Output of a DFT surrogate

When a neutral tellurium vacancy in tetragonal Cd₅In₂Te₈ (space group I4̄m2) (tellurium chemical potential at its upper limit) is calculated with ML-r2SCAN+rVV10, the E_f is 2.04 eV.

We ran ML-DFT (r2SCAN) on tetragonal P₃MoN₂ (space group P4mm) and found that its formation enthalpy is -0.28 eV/atom.

We ran ML-r2SCAN+rVV10 on AlP(110) deposited on Ba₂CaWO₆(112), coincidence cell 3 (remark: this method failed a lab check) and found that its work of separation is 1.51 J/m^2.

We ran ML-HSE06 + spin-orbit coupling on the Al₀.₀₆₂₅Ga₀.₉₃₇₅As/In₀.₃₁₂₅Al₀.₆₈₇₅As₀.₅₆₂₅Sb₀.₄₃₇₅ interface, (001) orientation, at the in-plane lattice constant of In₀.₃₇₅Al₀.₆₂₅As (remark: this method failed a lab check) and found that its barrier height for holes going from Al₀.₀₆₂₅Ga₀.₉₃₇₅As to In₀.₃₁₂₅Al₀.₆₈₇₅As₀.₅₆₂₅Sb₀.₄₃₇₅ is -0.16 eV.

When tetragonal Ca₂Sc₅As₅S₂ (space group I4/mmm) is calculated with ML-DFT (r2SCAN), the estimated bandgap energy is 0.00 eV.

When Fe on diamond(110) is calculated with ML-r2SCAN with HSE06 band edges (remark: this method failed a lab check), the Schottky barrier height for electrons is 4.14 eV.

When Co(0001) on MoC(10−11) (tungsten carbide structure) is calculated with ML-r2SCAN+rVV10 (remark: this method failed a lab check), the work of separation is 3.94 J/m^2.

When triclinic Tl₆Fe₁₂Si₂O₃₁ (space group P1̄) is calculated with ML-DFT (r2SCAN), the formation enthalpy is -1.54 eV/atom.

When Hf3Zr2Sn2Ge3O20 (space group I41/amd) is calculated with ML-DFT (r2SCAN), the εs is 15.6.

We ran ML-DFT (r2SCAN) on tetragonal Fr₃MgH₅ (space group I4/mcm) and found that its me* is 0.64 m0.

When tetragonal SrCdAsF (space group P4/nmm) is calculated with ML-DFT (r2SCAN), the valence-band hole effective mass is 0.52 m0.

We ran ML-HSE06, on the structure from r2SCAN on Ba2AlBMo2O10 (space group P-1) and found that its HSE06 electronic dielectric constant is 3.84.